Properties predicted by machine learning for materials that may not exist (not calculations).

With ML-r2SCAN+rVV10 with HSE06 band edges, we obtain for the RbDyS₂(0001) [R3̄m]/MoTe₂(0001) [P6₃/mmc] heterojunction (remark: 4f levels left out) a valence band offset ΔEv (positive if lower in MoTe₂) of 0.7 eV. Calculations on the β-AlₓIn₁₋ₓGaO₃ (x = 0.75)–β-(AlₓGa₁₋ₓ)₂O₃ (x = 0.375) heterointerface on β-Al₀.₅Ga₁.₅O₃(001) with an ML model of a dielectric-dependent hybrid+SOC (remark: this method failed a lab check) yield a conduction band offset ΔEc (positive if lower in β-Al₀.₇₅In₀.₂₅GaO₃) of 0.2 eV. Calculations on amorphous As27Ta61S12 with ML-r2SCAN+rVV10 (remark: a learned potential made the glass) yield an E of 136 GPa. With ML-r2SCAN+rVV10 with HSE06 band edges, we obtain for the ZrO₂(101) [P4₂/nmc]/GaF₃(011̄2) [R3̄c] heterojunction a valence band offset ΔEv (positive if lower in GaF₃) of 3.4 eV. With ML-r2SCAN, we obtain for orthorhombic indium gallium sulfide InGaS₂ (No. 31) (temperature: 300) an average lattice thermal conductivity κL at 300 K without isotope scattering (Boltzmann transport equation, r2SCAN) of 7 W/(m K). Calculations on monoclinic magnesium tantalum oxide Mg₂Ta₂O₇ (No. 14) (at 300 K) with ML-r2SCAN yield a κL (isotopically pure) of 6 W/(m K). With ML-r2SCAN+U+rVV10 and HSE06, we obtain for hexagonal cesium vanadium chloride Cs₃V₂Cl₉ (No. 194) an ε(0) of 5.6. Calculations on monoclinic CH₆Se₂ (No. 14) with ML-r2SCAN+rVV10 (remark: without LO-TO splitting) yield a highest-frequency Γ mode without LO–TO splitting of 3213 cm^-1. Calculations on monoclinic calcium platinum zirconium oxide Ca₂PtZrO₆ (No. 14) with ML-r2SCAN yield a G of 84 GPa. With ML-r2SCAN, we obtain for hexagonal intermetallic Nb₄Al₄FeIr₇ (No. 187) a G of 100 GPa. With ML-r2SCAN+D3, we obtain for amorphous Se₀.₃₈S₀.₂₅Ga₀.₁₉Sb₀.₁₁As₀.₀₇ (remark: a learned potential made the glass) a ΔEf of -0.4 eV atom⁻¹. Calculations on a dilute S solute in hexagonal zirconium (No. 194) with ML-r2SCAN yield a ΔH_sol (elemental solute reference) of -1.3 eV. With ML-r2SCAN+rVV10, we obtain for Fm-3m Al(110) on P63/mmc MoTe2(0001) (remark: this method failed a lab check) a work of separation of 0.5 J/m^2. Calculations on rhombohedral yttrium scandium aluminum oxide Y₂ScAlO₆ (No. 146) with ML-r2SCAN yield a bulk modulus K of 172 GPa. Calculations on a VPt₃/ZnS(001) Schottky contact with ML-r2SCAN yield a specific interface energy γi of 1.3 J/m^2. With an ML model of the study of a defect (r2SCAN, against HSE06's band edges), we obtain for silicon-site titanium (TiSi) in rhombohedral Si₁₉Te₈ (No. 161) (remark: further charges may be stable) a formation energy of the defect with the Fermi level at mid-gap, under growth conditions that favour it of 2.2 eV. Calculations on P3121 Se(10-10) on C2/m HgCdO2(100) with ML-r2SCAN+rVV10 (remark: this method failed a lab check) yield a work of separation of 0.4 J/m^2. Calculations on cubic intermetallic Sc₂RhIr (No. 225) with ML-r2SCAN yield an electrical resistivity at 300 K of 5 μΩ-cm. With ML-r2SCAN+rVV10 with HSE06 band edges, we obtain for the Re(101̄0)/single-layer BiOCl junction (remark: this method failed a lab check) an electron injection barrier of -0.3 eV. With ML-RPBE, we obtain for the (100) facet of monoclinic cerium molybdenum germanide Ce₂Mo₃Ge₄ (No. 14) an energy of carbon adsorption with the revised Perdew–Burke–Ernzerhof (RPBE) functional of 2.3 eV. With ML-r2SCAN, we obtain for amorphous Zr71Si29 oxynitride with 22% N (remark: a learned potential made the glass) a static dielectric constant of 19. Calculations on beryllium-site lithium (LiBe) in monoclinic cadmium beryllium telluride CdBeTe₂ (No. 8) with ML-HSE06 (remark: further charges may be stable) yield a (0/-1) charge transition level above the VBM of 0.1 eV. Calculations on tetragonal Al₂TeSe₄ (No. 87) with ML-r2SCAN and r2SCAN+rVV10 yield an ε(0) of 17. With ML-r2SCAN, we obtain for Ba3RhZn2 (Pnma) a ΔEf of -0.3 eV atom⁻¹.